Machine-learning estimates, not calculations

ML-HSE predicts that a beryllium substitutional on aluminum neighboring the vanadium interstitial in α-Al2O3 (R-3c) has a binding energy (isolated defects minus complex) for Be_Al^-1 + vanadium_i^0 ⇌ (Be_Al-vanadium_i)^-1 of 0.6 eV.
ML-HSE06 gives a substitutional Sr impurity at the Hf site adjacent to a vanadium interstitial defect in monoclinic HfO2 an E_bind for Sr_Hf′′ + vanadium_i′ -> (Sr_Hf-vanadium_i)′′′ (positive means attraction) of -0.02 eV.
ML-predicted r2SCAN predicts that Ta migration by the vacancy mechanism in BeO (P63mc) (wurtzite, on Be's site, paired with a vacancy of Be, charge -1) has a migration barrier of 2.48 eV.
ML-predicted HSE06 predicts that the V_C-K_i pair in C (Fd-3m) has an equilibrium binding energy at mid-gap of 4.89 eV.
ML-HSE06 predicts that a single F atom replacing O and As occupying one O site side by side in monoclinic ZrO2 (remark: shallow levels aren't counted) has a transition level above valence band (0/-1) of 5.18 eV.
ML-estimated HSE06 predicts that the nearest-neighbour configuration of substitutional Mg on the Al site and the Sc_Al substitutional defect in wurtzite AlN (P63mc) has a E_B (neutral) of 0.04 eV.
ML-estimated HSE06 predicts that a complex of an aluminum atom occupying a germanium site and a Cl_Ge substitution in Ge-I has a binding energy (positive if they attract) (Al_Ge(-1) + Cl_Ge(+2) → Al_Ge–Cl_Ge(+1)) of 1.35 eV.
ML-estimated HSE06 gives one Li atom in place of a host Ga atom and an extra Cl atom between lattice sites on neighbouring sites in β-Ga2O3 (C2/m) a fixed-charge binding energy for Li_Ga(-2) + Cl_i(+1) → Li_Ga–Cl_i(-1) of 1.97 eV.
ML-estimated HSE06 gives Fe at a site normally held by Zr immediately neighbouring La on the Zr sublattice in HfZrO4 (Pc) (an ordered alloy) (remark: shallow levels aren't counted) a -4/-5 level, VBM-referenced of 5.56 eV.
estimated HSE06 gives a complex of substitutional Hf on the Ga sublattice and Na replacing a Ga atom in wurtzite GaN (P63mc) a binding energy (positive if they attract) (Hf_Ga(+1) + Na_Ga(-1) → Hf_Ga–Na_Ga(0)) of 0.72 eV.
ML-HSE06 gives the Cl_i-F_i complex in h-BN (P63/mmc) a binding energy of the pair in charge state +1 of 1.47 eV.
ML-HSE06 predicts that the Ge_Si-Pt_C complex in 3C-SiC (F-43m) has an energy gain upon Ge_Si(0) + Pt_C(+3) → Ge_Si–Pt_C(+3) of 0.17 eV.
ML-estimated HSE06 gives Pt_int in the 0 charge state in zinc-blende ZnSe a migration barrier of 0.65 eV.
ML-predicted HSE06 predicts that the P_O-Si_Zn complex in wurtzite ZnO has an energy gain upon P_O(0) + Si_Zn(+2) → P_O–Si_Zn(+2) of 0.24 eV.
estimated HSE06 predicts that Be on Ga's site next to interstitial Cr in zinc-blende GaAs (F-43m) (remark: shallow levels aren't counted) has a transition level for +1/0 relative to the VBM of 0.47 eV.
estimated r2SCAN gives the +3 state of Lu_int in MgO (rock-salt) a migration barrier of 3.6 eV.
ML-estimated HSE06 gives a vacancy on the silicon site beside a Ga_Hf substitution in hafnon (HfSiO4) (remark: shallow levels aren't counted) an energy of the -1/-2 transition below the conduction band bottom of 4.61 eV.
estimated r2SCAN gives iodine hopping via vacancies in Si2N2O (Cmc21) (orthorhombic, on N's site, paired with a vacancy of N, charge +3) a migration barrier of 4.47 eV.
ML-HSE06 predicts that C on Al's site next to Hf on Al's site in zinc-blende AlAs has a charge-neutral pair binding energy of 1.19 eV.
ML-estimated HSE06 predicts that Cd on In's site next to Sr on In's site in zinc-blende InP (F-43m) (remark: shallow levels aren't counted) has a thermodynamic charge transition level (+1/0) from the valence band of 0 eV.
estimated HSE06 gives an interstitial Cu atom as a nearest neighbour of substitutional Pd on the Si site in c-Si a fixed-charge binding energy (q = 0) of 0.87 eV.
ML-predicted r2SCAN gives mobile interstitial Pd carrying total charge 0 in YOF (R-3m) (rhombohedral) an energy barrier for diffusion (excluding formation) of 1.34 eV.
ML-predicted HSE06 predicts that a single Cu interstitial with one Nb atom in place of a host Al atom as its nearest neighbour in rhombohedral LaAlO3 has a binding energy (positive if they attract) (Fermi level at mid-gap) of 0.03 eV.
ML-predicted HSE06 gives the Nb-on-La substitution directly beside substitutional Zr on the La site in hexagonal La2O3 a binding energy (positive if they attract) (Nb_La(+2) + Zr_La(+1) → Nb_La–Zr_La(+3)) of 0.28 eV.
ML-predicted HSE06 predicts that an extra, interstitial Li atom beside Te at an O site in bixbyite In2O3 (remark: shallow levels aren't counted) has a +7/+5 transition level relative to the CBM (downward) of 2.26 eV.
ML-HSE06 predicts that a complex of the S vacancy and substitutional Mo on the Zn site at nearest-neighbour separation in zinc-blende ZnS (remark: shallow levels aren't counted) has a transition level above valence band (0/-1) of 2.59 eV.
ML-estimated HSE gives a pair made of an interstitial Mn atom and an interstitial vanadium atom in zinc blende Si0.5Ge0.5 (long-range-ordered alloy) a binding energy Eb for (Mn_i–vanadium_i)^{•} formed from Mn_i^{×} + vanadium_i^{•} (positive = bound) of 0.86 eV.
ML-predicted HSE06 gives a N_O substitution beside As on the Zn site in InGaZnO4 (P2/m) (an ordered alloy) (remark: shallow levels aren't counted) a +2/+1 level relative to the VBM of 2.21 eV.
ML-r2SCAN gives the N interstitial [0] in GaP (F-43m) (zinc-blende) a rate-limiting migration barrier of 1.27 eV.